Estimated by a model fitted to DFT

hexagonal WC(10-10)/rhombohedral InSe(0001) / surrogate r2SCAN+rVV10 (remark: this method failed a lab check: work of separation) / work of interfacial separation: 0.31 J m⁻²
tetragonal TaO2(101)/hexagonal NbN(10-10) / surrogate r2SCAN+rVV10 / work of interfacial separation: 2.64 J m⁻²
cubic TbHg(100)/orthorhombic YAlO3(001) / surrogate r2SCAN+rVV10 (remark: this method failed a lab check: work of separation) / work of interfacial separation: 1.85 J m⁻²
orthorhombic Fe3Al2Si4(010)/cubic CsAu(110) / surrogate r2SCAN+rVV10 (remark: this method failed a lab check: work of separation) / work of interfacial separation: 1.34 J m⁻²
CuZn(110) on La2SiO5(−101) (X1 oxyorthosilicate structure) / surrogate r2SCAN+rVV10 (remark: this method failed a lab check: a work of adhesion's change between two substrates) / work of separation (WoS): 0.92 J m⁻²
cubic Co2MnSi(110)/Pu2C3-type Y2C3(110) / surrogate r2SCAN+rVV10 / work of interfacial separation: 2.57 J m⁻²
hexagonal MoC(10-10)/rutile IrO2(110) / surrogate r2SCAN+rVV10 / work of interfacial separation: 2.7 J m⁻²
orthorhombic CrB(111)/trigonal Sc2C(01-11) / surrogate r2SCAN+rVV10 / work of interfacial separation: 3.53 J m⁻²
P6/mmm YSi2(10-11) on P21212 Pd7Se4(100) / surrogate r2SCAN+rVV10 / work of interfacial separation: 2.62 J m⁻²
tetragonal TaO2(100)/orthorhombic HfSi(001) / surrogate r2SCAN+rVV10 / work of interfacial separation: 1.35 J m⁻²
rhombohedral NiS(11-20)/orthorhombic PtGe(001) / surrogate r2SCAN+rVV10 / work of interfacial separation: 1.51 J m⁻²
CaCu5-type ThIr5(10-10)/orthorhombic Pd3Te2(010) / surrogate r2SCAN+rVV10 / work of interfacial separation: 2.8 J m⁻²
cubic Cs2PbCl6(100)/X1-La2SiO5(100) / surrogate r2SCAN+rVV10 / work of interfacial separation: 0.39 J m⁻²
cubic TmAu(110)/monoclinic Nb2Se(001) / surrogate r2SCAN+rVV10 / work of interfacial separation: 1.8 J m⁻²
scheelite CaWO4(112)/orthorhombic GeS(100) / surrogate r2SCAN+rVV10 / work of interfacial separation: 0.28 J m⁻²
trigonal Ta2C(01-11)/bcc Na(100) / surrogate r2SCAN+rVV10 / work of interfacial separation: 1.1 J m⁻²
Au(111) on MgO(110) (rock salt structure) / surrogate r2SCAN+rVV10 (remark: this method failed a lab check: a work of adhesion's change between two substrates) / work of separation (WoS): 1.3 J m⁻²
orthorhombic Cu3Ge(001)/orthorhombic Y3Ge5(010) / surrogate r2SCAN+rVV10 / work of interfacial separation: 1.93 J m⁻²
cubic CoSi2(111)/hexagonal TiSe(10-10) / surrogate r2SCAN+rVV10 / work of interfacial separation: 1.43 J m⁻²
R-3c Ti2O3(0001) on P4/mmm TaRu(111) / surrogate r2SCAN+rVV10 / work of interfacial separation: 2.93 J m⁻²
cubic Ca(110)/cubic Li2Te(111) / surrogate r2SCAN+rVV10 (remark: this method failed a lab check: work of separation) / work of interfacial separation: 0.61 J m⁻²
cubic PrB6(111)/trigonal TiTe2(0001) / surrogate r2SCAN+rVV10 / work of interfacial separation: 0.5 J m⁻²
P6/mmm NbAu2(10-11) on I4/mcm W5Si3(101) / surrogate r2SCAN+rVV10 / work of interfacial separation: 3.43 J m⁻²
cubic Pd13Te3(111)/hexagonal TaS2(0001) / surrogate r2SCAN+rVV10 / work of interfacial separation: 1.48 J m⁻²